BaWN<sub>2</sub> (P2<sub>1</sub>/m) by ML-HSE06 => predicted band gap 0.00 eV
Hf<sub>4</sub>Zr<sub>2</sub>Ga<sub>3</sub>Ge<sub>6</sub>Sb<sub>5</sub> (P1) by ML-r2SCAN => plasma energy in r2SCAN 3.68 eV
Rh<sub>6</sub>Mg<sub>5</sub>Sn (Cmmm) by ML-r2SCAN => formation energy -0.59 eV/atom
Si3N (I-4), (310) surface by ML-r2SCAN => surface energy 1.13 J/m2
GaAl2BN4 (Pc), neutral N vacancy, N-rich by ML-r2SCAN => formation energy 4.97 eV
Pd2S (P63/mmc), S migration by the vacancy mechanism, path: the easiest by ML-r²SCAN on a learned potential's paths => migration barrier 1.17 eV
non-crystalline (SiO<sub>2</sub>)<sub>0.827</sub>(La<sub>2</sub>O<sub>3</sub>)<sub>0.089</sub>(Al<sub>2</sub>O<sub>3</sub>)<sub>0.028</sub>(TiO<sub>2</sub>)<sub>0.056</sub> by ML-r2SCAN (remark: a learned potential made the glass) => static dielectric constant 6.93
VAu<sub>2</sub> deposited on AlP (001) by ML-r²SCAN with HSE06 band edges (remark: this method failed a lab check) => electron barrier 0.82 eV